# ML estimates (not calculations)

- MgCo<sub>2</sub>As (space group Fm-3m, cubic), (110) slab: an ML model of the study of adsorption in HSE06 (starting from r²SCAN's structures) adsorption energy of OH by HSE06 -0.86 eV
- LaTb2Al4P4 (space group Imma), (010) surface: ML-RPBE adsorption energy of H by RPBE -0.30 eV
- Ti<sub>6</sub>Pb<sub>2</sub>As (space group P-62m, hexagonal), (10-11) slab: ML-RPBE adsorption energy of CO by RPBE -2.69 eV
- Ba<sub>6</sub>ZnIn<sub>3</sub> (space group P2<sub>1</sub>/m, monoclinic), (10-1) slab: ML-r2SCAN meta-GGA adsorption energy of H by r2SCAN -0.63 eV